Surrogate-model predictions

formula, theory, remark, result
cubic Co2FeAl(111)/tetragonal Nb5Se4(100) stack, surrogate r2SCAN+rVV10, -, interface separation energy 2.37 J/m²
Ccce AuSn4(001) on P63/mmc Hf2S(0001), surrogate r2SCAN+rVV10, -, interface separation energy 2.99 J/m²
orthorhombic Sr2GeSe4(010)/cubic MgSc2S4(110) stack, surrogate r2SCAN+rVV10, -, interface separation energy 1.02 J/m²
P63/mmc CrSb(0001) on Fm-3m ThP(100), surrogate r2SCAN+rVV10, -, interface separation energy 1.67 J/m²
Rh(001)/B-terminated MgB2(10−14), surrogate r2SCAN+rVV10, "this method has passed no lab check, and failed one on pairs that react", work of interfacial separation per unit area 4.39 J/m²
cubic Rh(111)/TaN(10-10) [P-62m] stack, surrogate r2SCAN+rVV10, -, interface separation energy 4.48 J/m²
R-3m CdCN2(11-20) on I-42m Ag2BaGeS4(110), surrogate r2SCAN+rVV10, -, interface separation energy 0.73 J/m²
trigonal HfS2(0001)/monoclinic PrCuS2(001) stack, surrogate r2SCAN+rVV10, -, interface separation energy 0.32 J/m²
TiSi2(010) [Cmcm]/rhombohedral InF3(10-14) stack, surrogate r2SCAN+rVV10, this method failed a lab check: work of separation, interface separation energy 2.1 J/m²
cubic Ag(110)/rhombohedral CuRhO2(10-14) stack, surrogate r2SCAN+rVV10, this method failed a lab check: work of separation, interface separation energy 1.85 J/m²
trigonal Ti3O(10-10)/orthorhombic Cs2P3(001) stack, surrogate r2SCAN+rVV10, this method failed a lab check: work of separation, interface separation energy 0.29 J/m²
orthorhombic Ag3Sn(001)/orthorhombic ScGe(010) stack, surrogate r2SCAN+rVV10, -, interface separation energy 1.55 J/m²
cubic Mo3Ge(100)/rhombohedral LiPb(10-11) stack, surrogate r2SCAN+rVV10, -, interface separation energy 2.43 J/m²
P21/m HfTe3(001) on I4/mmm Nd2O2Te(103), surrogate r2SCAN+rVV10, this method failed a lab check: work of separation, interface separation energy 0.6 J/m²
orthorhombic Cr3C(011)/orthorhombic BaPd(111) stack, surrogate r2SCAN+rVV10, -, interface separation energy 2.32 J/m²
Pm-3m LiTl(100) on I41/a BaWO4(112), surrogate r2SCAN+rVV10, this method failed a lab check: work of separation, interface separation energy 0.92 J/m²